Estimates for ideal, clean interfaces

ML-r²SCAN+rVV10 gives a film of Zr3Si(100) on Ag2ZnSnS4(001) (remark: this method failed a lab check: work of separation) a work of separation of 2.88 J/m².
ML-r²SCAN+rVV10 gives Fd-3m La2Hf2O7(110) on Pnma YScO3(100) a work of separation of 1.24 J/m².
ML-r²SCAN+rVV10 predicts that a film of Nb2O5(100) on YScO3(110) has a work of separation of 1.96 J/m².
ML-r²SCAN+rVV10 predicts that a film of TmAu(111) on Ni3B(010) has a work of separation of 3.78 J/m².
ML-r²SCAN+rVV10 gives a film of Ru4Si3(001) on Au(100) a work of separation of 2.8 J/m².
ML-r²SCAN+rVV10 gives a film of body-centered cubic W(110) on rhombohedral Ga2O3(01-12) (remark: this method failed a lab check: work of separation) a work of separation of 2.69 J/m².
ML-r²SCAN+rVV10 predicts that a film of ThCu2P2(0001) on RbDyO2(10-14) has a work of separation of 0.87 J/m².
ML-r²SCAN+rVV10 gives a film of KH(100) on Ga2AsP(001) [zincblende (100)] a work of separation of 0.84 J/m².
ML-r²SCAN+rVV10 predicts that a film of WC(10-11) on AlB2(10-11) has a work of separation of 3.62 J/m².
ML-r²SCAN+rVV10 gives P63/mmc MnBi(10-10) on P3m1 CuScS2(11-20) (remark: this method failed a lab check: work of separation) a work of separation of 0.68 J/m².
ML-r²SCAN+rVV10 gives Na(110) on Ti-ended Ti2SnC(0001) (211 MAX structure) (remark: this method has passed no lab check, and failed one on pairs that react) a work of separation of 1.3 J/m².
ML-r²SCAN+rVV10 gives C2 Ni5Ge3(100) on Fm-3m TbAs(100) a work of separation of 2.07 J/m².
ML-r²SCAN+rVV10 gives Aem2 Ta3S2(010) on Pnma PtGe(011) a work of separation of 0.63 J/m².
ML-r²SCAN+rVV10 predicts that a film of NbB(001) on CuS(0001) has a work of separation of 2.86 J/m².
ML-r²SCAN+rVV10 predicts that a film of Ta6S(001) on Ca2Ga2O5(010) (remark: this method failed a lab check: work of separation) has a work of separation of 2.76 J/m².
ML-r²SCAN+rVV10 predicts that Fm-3m Co2MnSi(110) on I4/mmm Na2HgO2(001) (remark: this method failed a lab check: work of separation) has a work of separation of 0.56 J/m².